Machine-learning estimates for possibly hypothetical materials

Calculations on the (010) surface of FeTaO4 (space group P2/c) with ML-r2SCAN yield a surface energy of 0.9 J/m2.
Calculations on Sr4Pt (space group Pm-3m) with ML-r2SCAN yield a plasma energy ħω_p of 2.9 eV.
With ML-r2SCAN, we obtain for Sc6Pt5Sn (space group Cmmm) a plasma energy ħω_p of 4.4 eV.
Calculations on Sc3N (space group Pnma) with ML-r2SCAN yield a formation energy from the elements of -1.0 eV atom⁻¹.
Calculations on the (201) surface of ZrCaS3 (space group Pnma) (from the bulk band edges) with ML-r2SCAN+rVV10 yield an ionization potential of 6.0 eV.
Calculations on HfCr47C48 (space group P-62m) with ML-r2SCAN, from the Fermi surface yield an average plasma frequency of 2.4 eV.
Calculations on glassy gallium indium magnesium oxide (Ga0.41In0.39Mg0.2O1.4) with ML-r2SCAN+rVV10 (remark: a learned potential made the glass) yield a density ρ of 5.6 g cm⁻³.
With ML-r2SCAN, we obtain for glassy Al-Sr-Si-O (cation ratio Al:Sr:Si = 79:14:7) (remark: a learned potential made the glass) an estimated bandgap with tail states of 4.1 eV.
With ML-r2SCAN and r2SCAN+rVV10, we obtain for Cs2DyErS4 (space group Pnnm) an optical permittivity ε_opt of 4.7.
With ML-PBEsol, we obtain for Sc2Ta3TiC2N4 (space group P-4) an electron-phonon resistivity at 300 K of 24 micro-ohm cm.
Calculations on the Ge(110)/PtSi interface with ML-r2SCAN yield an interface energy of 0.6 J/m2.
Calculations on Rh9CuAl2 (space group P-6m2) with ML-r2SCAN yield a plasma energy ħω_p of 4.5 eV.
With ML-r2SCAN+rVV10, we obtain for C15H10SbF2CoO (space group P-1) a me* of 8 m_e.
With ML-r2SCAN+rVV10, we obtain for amorphous La65Pb35 oxide (remark: a learned potential made the glass) a density ρ of 6.9 g cm⁻³.
Calculations on the NaSr8Ta3O15 (10-1) surface (space group P2_1) with ML-r2SCAN yield an ionization potential of 2.2 eV.
Calculations on Ag2HgO2 (space group Pnma) with ML-r2SCAN yield a high-frequency dielectric constant ε∞ (r2SCAN) of 7.0.
With ML-HSE06, we obtain for an Al-on-Zn substitution in Mg3ZnO4 (space group P4/mmm) (remark: further charges may be stable) a charge-state transition level (+1/0) referenced to the VBM of 4.5 eV.
Calculations on amorphous Zn67Hf22Mo11 oxide with ML-r2SCAN (remark: a learned potential made the glass) yield a low-frequency dielectric constant of 16.
With ML-r2SCAN, we obtain for RbGaF4 (space group Pnma) an optical permittivity ε_opt of 2.1.
Calculations on Rb8OBr3Cl3 (space group R-3m) with ML-HSE06 yield an estimated band gap of 2.7 eV.
Calculations on TiBe on amorphous Al2O3 with ML-r2SCAN (remark: a learned potential made the glass; this method failed a lab check) yield a gate electrode EWF of 3.8 eV.
With ML-r2SCAN+D3, we obtain for glassy S-Ge-Te-Sb (34 at.% Ge, 9 at.% Te and 5 at.% Sb, balance S) (remark: a learned potential made the glass) a ΔE_form of -0.2 eV atom⁻¹.
With ML-HSE06, we obtain for Mg on Cu's site in CuBSeS (space group Cc) (remark: further charges may be stable) a charge-state transition level (+1/0) referenced to the VBM of 2.3 eV.
With ML-PBEsol, we obtain for Th5NiBi3 (space group P-6m2) a G-modulus of 33 GPa.
With ML-r2SCAN, quasi-harmonic to first order, we obtain for GaNaAl2 (space group Cmcm) an average linear CTE at 300 K (r2SCAN) of 23 ppm/K.
Calculations on Ti2Sn2TeS (space group P21/m) with ML-r2SCAN+rVV10 yield a G-modulus of 40 GPa.
With ML-r2SCAN+rVV10, we obtain for amorphous B65N35 at 2.935 g/cm³ (remark: a learned potential made the glass) a per-atom formation energy of -0.5 eV atom⁻¹.
Calculations on the AlAs0.625Sb0.375/Al0.3125Ga0.6875Sb heterojunction on GaSb(001) with ML-HSE06 with spin–orbit coupling (remark: this method failed a lab check) yield a valence-band edge of AlAs0.625Sb0.375 above that of Al0.3125Ga0.6875Sb of -0.5 eV.
Calculations on Rb3LiF4 (space group R-3c) with ML-r2SCAN yield a static dielectric constant ε0 of 7.
Calculations on W5Si3(110) deposited on MgO(100) with ML-r2SCAN+rVV10 (remark: this method failed a lab check) yield a separation work of 1.1 J/m2.
Calculations on NaIn3Ge2Te7 (space group P-31m) (at 300 K) with ML-r2SCAN+rVV10 yield a kL (no isotope scattering) of 0.8 W/mK.
Calculations on Ba2Sr13Bi4P6 (space group P-42m) (at 300 K) with ML-r2SCAN+rVV10 yield a kL (no isotope scattering) of 0.9 W/mK.